formula & symmetry & system & method & result \\
\hline
(100)-oriented cubic Ag$_2$CrSi surface & F-43m & - & ML-RPBE & ΔE_N (RPBE) 0.26 eV \\
(001)-oriented tetragonal Er$_4$MgAl$_3$Cu$_4$ surface & I4/mmm & - & ML-RPBE & ΔE_H (RPBE) -0.46 eV \\
(001)-oriented tetragonal FeZnRh$_2$ surface & P4/mmm & - & ML-RPBE & ΔE_H (RPBE) -0.32 eV \\
Ca2Si3 & Cmcm & (021) surface & ML-r²SCAN & r2SCAN-calculated adsorption energy E$_{ads}$ for H$_2$O -0.73 eV \\
(01-11)-oriented trigonal YNb$_2$C$_3$ surface & P-3m1 & - & ML-RPBE & ΔE_C (RPBE) 2.23 eV \\
Na3BiSe4 & I-42m & (102) surface & ML-r²SCAN & meta-GGA (r2SCAN) adsorption energy for *O 1.72 eV \\
(100)-oriented chalcopyrite silver gallium ditelluride surface & - & - & ML-RPBE & DFT-RPBE CO adsorption energy 0.05 eV \\
NaTl2IrO6 & R3 & (02-21) surface & ML-RPBE & DFT-RPBE OOH adsorption energy 3.87 eV \\
(001)-oriented triclinic Be$_3$HgTe$_4$ surface & P-1 & - & ML-r²SCAN & meta-GGA (r2SCAN) adsorption energy for *F -0.13 eV \\
(110)-oriented orthorhombic NCu$_3$Al$_2$ surface & Cmmm & - & an ML model of the study of adsorption in HSE06 (starting from r2SCAN's structures) & HSE06 ΔE$_{ads}$(N) 0.28 eV \\
(100)-oriented cubic RuPb$_2$ surface & Pa-3 & - & ML-r²SCAN & r2SCAN-calculated adsorption energy E$_{ads}$ for CO -1.61 eV \\
SrLa3Pt9Rh3 & Pm & (001) surface & an ML model of the study of adsorption in HSE06 (starting from r2SCAN's structures) & HSE06 ΔE$_{ads}$(Cl) -1.97 eV \\